Estimated by a model fitted to DFT

We ran estimated r2SCAN meta-GGA on Au migration by the interstitial mechanism in Cu2O (space group Pn-3m) (cuprite, charge -1) and found that its migration barrier is 0.48 eV. We ran ML-estimated r2SCAN meta-GGA on interstitial C diffusion in wurtzite ZnO (space group P6₃mc, #186) (q = 0) and found that its migration barrier is 1.51 eV. We ran ML-predicted r2SCAN meta-GGA on interstitial P diffusion in wurtzite AlN (space group P6₃mc, #186) (q = +1) and found that its migration barrier is 1.21 eV. When interstitial Cr diffusion in zinc-blende BAs (space group F4̄3m, #216) (q = 0) is calculated with surrogate HSE06 hybrid DFT, the migration barrier is 2.28 eV. We ran estimated r2SCAN meta-GGA on Cu migration by the interstitial mechanism in InP (space group F-43m) (zinc-blende, charge +2) and found that its migration barrier is 0.76 eV. When Ta migration by the interstitial mechanism in TiO2 (space group P42/mnm) (rutile, charge +5) is calculated with estimated HSE06 hybrid DFT, the migration barrier is 1.43 eV. We ran surrogate HSE06 hybrid DFT on the Cu–vacancy pair moving on the Si sublattice in 4H-SiC (space group P6₃mc, #186) (q = +1) and found that its migration barrier is 4.39 eV. When interstitial H diffusion in ordered zinc-blende InGaAs₂ (space group P4̄m2, #115) (q = -1) is calculated with ML-r2SCAN meta-GGA, the migration barrier is 0.74 eV.